Properties predicted by machine learning for known or invented materials (not first-principles results).

Ge2TeS6 (space group C2/c) | ML-r2SCAN+rVV10 | bulk modulus B$_{0}$: 20.1 GPa
BaGaW$_{3}$ (space group I4mm, no. 107), (110) surface | ML-DFT (r2SCAN) | workfunction: 3.12 eV
TaGa (space group P4/mmm, no. 123), (110) surface | ML-DFT (r2SCAN) | workfunction: 4.22 eV
K$_{3}$TlS$_{3}$ (space group P2$_{1}$/c, no. 14), (001) surface, from the bulk band edges | ML-hybrid DFT (HSE06) | ionization energy: 4.73 eV
Ta$_{3}$C$_{2}$N (space group P6$_{3}$/mmc, no. 194), (10$\bar{1}$1) surface | ML-DFT-PBEsol | surface energy σ: 2.98 J m-2
Sr$_{2}$Pt$_{3}$O$_{8}$ (space group C2/m, no. 12) | ML-DFT (r2SCAN) | electron effective mass m*: 2.47 mₑ
Gd$_{3}$Si$_{5}$ contact to β-Ga$_{2}$O$_{3}$ ($\bar{2}$01) | ML-r2SCAN with HSE06 band edges (remark: this method failed a lab check; 4f levels left out) | electron barrier height: -0.28 eV
bilayer SnPHO3 | ML-r2SCAN+rVV10 (remark: this method failed a lab check) | work of adhesion (W$_{ad}$): 0.320 J m-2
LaYGe$_{2}$ (space group Immm, no. 71), (114) surface | ML-DFT (r2SCAN) | workfunction: 3.16 eV
TlSrYCl6 (space group P-31c) | ML-r2SCAN+rVV10 and HSE06 | static ε$_{r}$: 8.1
tetragonal Ti8Se3IBrO3 (space group #115) | ML-DFT (r2SCAN) | unscreened plasma frequency: 1.95 eV
cubic Ar (100)/orthorhombic NbB (010) interface | ML-r2SCAN+rVV10 (remark: this method failed a lab check) | ideal work of separation (W$_{sep}$): 0.35 J m-2